Machine-learning estimates, not calculations

{"formula": "Pm-3m TaIr₃(110)/P6₃/mmc InGaO₃(11-20) interface", "xc": "ML-predicted r2SCAN+rVV10", "remark": "this method failed a lab check: work of separation", "W_sep [J/m^2]": 2.9}
{"formula": "P6₃/mmc Cd(0001)/P6₃mc CdSe(0001)A interface", "xc": "ML-predicted r2SCAN+rVV10", "remark": "this method failed a lab check: work of separation", "W_sep [J/m^2]": 0.54}